A fitted model's guesses for materials that may not exist

At the ML-HSE level, BaZnTi2O6 (R3, No. 146) shows a predicted E_gap of 4.55 eV.
At the ML-HSE level, RbSrGaF6 (P312, No. 149) shows a predicted E_gap of 8.28 eV.
According to ML-DD-RSH-CAM, Ca(BF4)F (C2/c) has a predicted E_gap of 11.26 eV.
According to ML-HSE, Sr25As6P4S10 (P1, No. 1) has a predicted E_gap of 1.85 eV.